formula, method, remark, predicted optical gap E_opt from Tauc extrapolation [eV]
amorphous Ir60Bi23W9Al8 oxide, ML-r2SCAN with HSE06's shift, a learned potential made the glass; this method failed a lab check, 3.54
"amorphous ZrO2–Y2O3 (82.4 mol% ZrO2, 17.6 mol% Y2O3)", ML-r2SCAN with HSE06's shift, a learned potential made the glass; this method failed a lab check, 5.17
amorphous Sn27P6Se67 (at.%), ML-r2SCAN with HSE06's shift, a learned potential made the glass; this method failed a lab check, 1.09
amorphous Al52Te14Se34 (at.%), ML-r2SCAN with HSE06's shift, a learned potential made the glass; this method failed a lab check, 1.96
amorphous Si0.64Sr0.24Nb0.12O0.99N0.56, ML-r2SCAN with HSE06's shift, a learned potential made the glass; this method failed a lab check, 3.75
"amorphous La2O3–P2O5 (74 mol% La2O3, 26 mol% P2O5)", ML-r2SCAN with HSE06's shift, a learned potential made the glass; this method failed a lab check, 5.55
amorphous Ge23As4Se73 (at.%), ML-r2SCAN with HSE06's shift, a learned potential made the glass; this method failed a lab check, 1.75
"amorphous HfO2–Nb2O5–TiO2–Ta2O5 (49.7 mol% HfO2, 21.6 mol% Nb2O5, 19.6 mol% TiO2, 9.2 mol% Ta2O5)", ML-r2SCAN with HSE06's shift, a learned potential made the glass; this method failed a lab check, 4.28